## 1L SnSe/Pt<sub>3</sub>Sn (111)
ML-r2SCAN+rVV10 with HSE06 band edges results
remark: this method failed a lab check
Schottky barrier height for electrons: 0.91 eV

## 1L WSSe (Se side down)/HfSiS
ML-r2SCAN+rVV10 with HSE06 band edges results
remark: this method failed a lab check
Schottky barrier height for electrons: 1.48 eV

## 1L ZrS<sub>2</sub>/TiS<sub>2</sub>
ML-r2SCAN+rVV10 with HSE06 band edges results
remark: this method failed a lab check
Schottky barrier height for electrons: 0.86 eV

## 1L PbI<sub>2</sub>/ZrSiS
ML-r2SCAN+rVV10 with HSE06 band edges results
remark: this method failed a lab check
Schottky barrier height for electrons: 0.59 eV

## 1L PbI<sub>2</sub>/W (110)
ML-r2SCAN+rVV10 with HSE06 band edges results
remark: this method failed a lab check
Schottky barrier height for electrons: 1.06 eV

## 1L GeSe/Ti<sub>3</sub>C<sub>2</sub>Cl<sub>2</sub>
ML-r2SCAN+rVV10 with HSE06 band edges results
remark: this method failed a lab check
Schottky barrier height for electrons: 1.33 eV

## 1L antimonene/MoSi<sub>2</sub> (110)
ML-r2SCAN+rVV10 with HSE06 band edges results
remark: this method failed a lab check
Schottky barrier height for electrons: 0.72 eV

## 1L MoS<sub>2</sub>/Mo (110)
ML-r2SCAN+rVV10 with HSE06 band edges results
remark: this method failed a lab check
Schottky barrier height for electrons: 0.75 eV

## 1L phosphorene/As (0001)
ML-r2SCAN+rVV10 with HSE06 band edges results
remark: this method failed a lab check
Schottky barrier height for electrons: 0.61 eV

## 1L WSi<sub>2</sub>N<sub>4</sub>/Au (110)
ML-r2SCAN+rVV10 with HSE06 band edges results
remark: this method failed a lab check
Schottky barrier height for electrons: 1.26 eV

## monolayer PdS2 on TaN(110)
ML-r2SCAN+rVV10 with HSE06 band edges results
remark: this method failed a lab check
Schottky barrier height for electrons: 1.17 eV

## monolayer Bi2Te3 on VSe2
ML-r2SCAN+rVV10 with HSE06 band edges results
remark: this method failed a lab check
Schottky barrier height for electrons: 0.03 eV